compound & symmetry & case & theory & remark & result \\
\hline
face-centered cubic Al (100)/tetragonal ZnCN2 (110) contact & - & - & ML-r2SCAN+rVV10 with HSE06 band edges & this method failed a lab check & E_c − E_F at the interface 2.28 eV \\
Ni2FeGe3(021) & Pnma & - & ML-r2SCAN & - & γ_surf 1.51 J m-2 \\
LiSeO3F & C2/m & - & ML-r2SCAN+rVV10 & - & CBM effective mass 0.83 m_e \\
double-layer CrCdAs2Te6 & - & - & ML-r2SCAN+rVV10 & this method failed a lab check & interlayer separation energy 0.348 J m-2 \\
Hf & Im-3m & dilute Ge solute & ML-r2SCAN & - & enthalpy of solution from the pure element -0.67 eV \\
PdTe2/InSe monolayer contact & - & - & ML-r2SCAN+rVV10 & - & W_ad (unrelaxed) 0.28 J m-2 \\
TaSe2/WSi2N4 monolayer contact & - & - & ML-r2SCAN+rVV10 & - & W_ad (unrelaxed) 0.31 J m-2 \\
InZrTiC & P63mc & - & ML-r2SCAN & - & shear modulus G 94 GPa \\